According to ML-DFT (r2SCAN), TeO<sub>2</sub>–Al<sub>2</sub>O<sub>3</sub> glass (76.5 mol% TeO<sub>2</sub>, 23.5 mol% Al<sub>2</sub>O<sub>3</sub>) (remark: a learned potential made the glass) has a static dielectric constant of 14.
At the ML-r2SCAN+D3 level, Sb<sub>37</sub>Te<sub>63</sub> glass (at.%) (remark: a learned potential made the glass) shows a formation energy of 0.0 eV/atom.
According to ML-DFT (r2SCAN), the La<sub>3</sub>Pt/a-HfO<sub>2</sub> interface (remark: a learned potential made the glass) has a unrelaxed work of separation of 3.1 J/m².
According to ML-DFT (r2SCAN), AlGeF<sub>7</sub> (P2<sub>1</sub>) (remark: without LO-TO splitting) has a highest zone-center phonon frequency of 772 cm-1.